ML-r2SCAN meta-GGA predicts that La2NI3 (Cmme) has a cohesive energy of 4.58 eV/atom.
ML-r2SCAN meta-GGA gives Ti<sub>2</sub>NiTe<sub>5</sub> (Pbam) a cohesive energy of 3.79 eV/atom.
ML-r2SCAN meta-GGA gives Na<sub>8</sub>Ge<sub>3</sub> (R-3m) a cohesive energy of 1.99 eV/atom.
ML-r2SCAN+rVV10 predicts that barium tetrachloroaluminate (P2/c) has a cohesive energy of 4.01 eV/atom.
ML-r2SCAN meta-GGA gives NbAl<sub>2</sub> (Pnma) a cohesive energy of 4.93 eV/atom.
ML-r2SCAN+rVV10 predicts that C<sub>6</sub>H<sub>16</sub>CaBr<sub>14</sub>O<sub>10</sub> (P-1) has a cohesive energy of 3.56 eV/atom.
ML-r2SCAN+rVV10 predicts that SrSn2Cl4 (I422) has a cohesive energy of 3.65 eV/atom.
ML-r2SCAN meta-GGA predicts that orthorhombic Ruddlesden–Popper La-4310 (Cmce) has a cohesive energy of 6.13 eV/atom.
ML-r2SCAN+rVV10 predicts that Pb<sub>2</sub>Sn<sub>3</sub>S<sub>6</sub> (C2/m) has a cohesive energy of 3.68 eV/atom.
ML-r2SCAN+rVV10 gives Ni<sub>2</sub>RuInC (P4/mmm) a cohesive energy of 5.35 eV/atom.
ML-r2SCAN meta-GGA predicts that Li<sub>3</sub>Ta<sub>5</sub>Nb<sub>3</sub>Fe<sub>3</sub>Co<sub>5</sub>Si<sub>8</sub> (R3m) has a cohesive energy of 5.60 eV/atom.
ML-r2SCAN+rVV10 predicts that C<sub>8</sub>H<sub>7</sub>CsO<sub>2</sub>Zr (P2<sub>1</sub>/c) has a cohesive energy of 5.31 eV/atom.
ML-r2SCAN meta-GGA predicts that Y<sub>8</sub>ZrIn<sub>3</sub> (P6<sub>3</sub>mc) has a cohesive energy of 4.16 eV/atom.
ML-r2SCAN meta-GGA gives Sr<sub>2</sub>Mg<sub>2</sub>GaSi (C2/m) a cohesive energy of 2.74 eV/atom.
ML-r2SCAN meta-GGA predicts that Gd4In9Fe3Hg2Rh18 (I-4m2) has a cohesive energy of 4.68 eV/atom.
ML-r2SCAN meta-GGA gives Ba<sub>6</sub>N<sub>3</sub>H<sub>2</sub>Br (P-3m1) a cohesive energy of 3.67 eV/atom.